Ta$_{32}$Nb$_{5}$Si$_{7}$Rh$_{9}$ (P-1) | ML-DFT (r2SCAN) | bulk modulus divided by modulus of rigidity: 2.18